Machine-learning estimates, not calculations

compound & method & remark & work of separation [J/m²] \\
\hline
film of P4/mmm TiAl(001) on I$\bar{4}$ Cu$_2$ZnSnSe$_4$(001) & surrogate r²SCAN+rVV10 & this method failed a lab check: work of separation & 3.74 \\
film of Pnma Cr$_3$C$_2$(001) on P6$_3$/mmc PtSn(10$\bar{1}$0) & surrogate r²SCAN+rVV10 & - & 2.62 \\
film of I4/mmm ZrAl$_3$(001) on C2/m CoGe(001) & surrogate r²SCAN+rVV10 & - & 4.03 \\
film of P4$_2$/mnm RuO$_2$(110) on I$\bar{4}$2d CuAlTe$_2$(001) & surrogate r²SCAN+rVV10 & this method failed a lab check: work of separation & 2.03 \\
film of P$\bar{6}$m2 WN(0001) on Fm$\bar{3}$m MgO(100) & surrogate r²SCAN+rVV10 & this method failed a lab check: work of separation & 1.18 \\
R-3m Bi(01-12) on P4/mmm TaRu(101) & surrogate r²SCAN+rVV10 & - & 2.36 \\
film of I4$_1$/a BaAu$_2$O$_4$(112) on P4/nmm BaHBr(001) & surrogate r²SCAN+rVV10 & - & 0.97 \\
P63mc AlN(0001)A on P63/mmc K3Sb(10-10) & surrogate r²SCAN+rVV10 & - & 1.09 \\